Values estimated by a neural network (not first-principles results)

compound & space group & case & method & remark & result \\
\hline
Na(110) on CaO(001) (rock salt structure) & - & - & ML-r²SCAN+rVV10 & this method failed a lab check & ideal work of separation 0.3 J/m² \\
KNa3Pa4O12 & P6322 & - & ML-r2SCAN & - & electronic dielectric constant 3.9 \\
HgF2(110)/AgAlTe2(101) stack & - & - & ML-r²SCAN+rVV10 & this method failed a lab check & ideal work of separation 1.7 J/m² \\
Cd2HgSeS2 & Cmc2_1 & mercury antisite on the cadmium site (HgCd), in the growth that favours it most & ML-r²SCAN+rVV10 with HSE06 band edges & further charges may be stable & formation energy with the Fermi level at midgap 0.1 eV \\